Surrogate-model predictions

[surrogate HSE06] β-Ga2O3, Cr interstitial with charge +1: long-range migration barrier = 0.35 eV
[ML-estimated r2SCAN] SiC, F on C moving with a neighbouring V_C, q = 0, 4H: kinetic barrier to long-range diffusion = 3.59 eV
[ML-HSE06] HfO2 (Pca21), nearest-neighbour configuration of interstitial Co and substitutional Re on the Hf site: binding energy (positive if they attract) (Re_Hf(+1) + Co_i(+1) → Re_Hf–Co_i(+2)) = 0.25 eV
[surrogate r2SCAN] Al2O3, diffusing I interstitials in charge state +3, θ-phase: rate-limiting migration barrier = 1.28 eV